Estimated by a model fitted to DFT

At the ML-estimated HSE06 level, the (Cl_i–Cu_Si) defect complex in 4H-SiC (P6_3mc, No. 186) (remark: shallow levels aren't counted) shows an ε(-/2-) − Ev of 2.07 eV. At the ML-estimated HSE06 level, the (Si_Zr–Al_Zr) defect complex in monoclinic ZrO2 (P2_1/c, No. 14) (remark: shallow levels aren't counted) shows an ε(+/0) − Ev of 0.78 eV. According to ML-HSE06, the (In_Ge–Al_Ge) defect complex in diamond-cubic Ge (remark: shallow levels aren't counted) has an ε(0/-) − Ev of 0.15 eV. According to ML-predicted HSE06, the (Li_i–I_Si) defect complex in diamond cubic Si (Fd-3m, No. 227) (remark: shallow levels aren't counted) has an ε(+/0) − Ev of 0.86 eV. According to surrogate HSE06, the (Mn_Hf–I_O) defect complex in HfO2 (Pca2_1, No. 29) (remark: shallow levels aren't counted) has an ε(3+/2+) − Ev of 0.88 eV. At the ML-estimated HSE06 level, the (C_S–As_Mo) defect complex in 2H-MoS2 (remark: shallow levels aren't counted) shows an ε(-/2-) − Ev of 1.42 eV. According to surrogate HSE06, the (Ti_B–Cd_B) defect complex in c-BN (remark: shallow levels aren't counted) has an ε(-/2-) − Ev of 5.66 eV. According to ML-estimated HSE06, the (Co_i–Mg_Ga) defect complex in β-Ga2O3 (remark: shallow levels aren't counted) has an ε(2+/+) − Ev of 0.32 eV. At the estimated HSE06 level, the (P_N–B_Al) defect complex in wurtzite AlN (P6_3mc, No. 186) (remark: shallow levels aren't counted) shows an ε(+/0) − Ev of 1.14 eV. At the estimated HSE06 level, the (C_O–Be_Al) defect complex in theta-Al2O3 (remark: shallow levels aren't counted) shows an ε(-/2-) − Ev of 4.64 eV. At the ML-predicted HSE06 level, the (Se_N–Ga_N) defect complex in β-Si3N4 (remark: shallow levels aren't counted) shows an ε(3+/2+) − Ev of 0.44 eV. According to surrogate HSE06, the (Be_Si–As_Si) defect complex in alpha-quartz SiO2 (remark: shallow levels aren't counted) has an ε(-/3-) − Ev of 6.36 eV.